ML estimates for known or invented materials.

- LiCoGe in P4/nmm, Co and Li on each other's sites, charge: 0: ML-r²SCAN close anti-site pair energy 1.67 eV
- A15 W, Ti at infinite dilution: ML-r²SCAN enthalpy of solution from the pure element -0.39 eV